material=IrPt3, property=ML-estimated rigidity modulus, value=80 GPa
material=HfSeO, property=ML-estimated E_g, value=1.34 eV
material=Ge2SbIn0.96As0.04Te5, property=ML-estimated E_g, value=0.13 eV
material=Er2CuO4, property=ML-estimated E_g, value=1.75 eV
material=LiNiF3, property=ML-estimated linear thermal expansion coefficient, value=18 10⁻⁶/K
material=In5Sb3Se3 [Pmm2, #25], property=ML-estimated direct band gap, value=0.41 electron volts
material=Al2MgF8, property=ML-estimated melting point, value=1056 K
material=ErSiBiO5, property=ML-estimated low-frequency dielectric constant, value=23.8
material=Ce4.952Si2.88Al0.1344Ni0.0336, property=ML-estimated P-wave velocity, value=3.3 km/s
material=Ta0.99Re0.01, property=ML-estimated Vickers hardness, value=0.87 gigapascals
material=HfTiWC3, property=ML-estimated Young's modulus, value=478 GPa
material=DyAlTe3, property=ML-estimated enthalpy of formation, value=-1.1 eV atom⁻¹
material=Rb5RhF8, property=ML-estimated electron affinity, value=1.7 eV
material=NaCeP4O12, property=ML-estimated index of refraction, value=1.51
material=InAlZn3O6, property=ML-estimated m_e*, value=0.312 m₀
material=Cr1.7Fe0.3As, property=ML-estimated Debye temperature, value=379 kelvin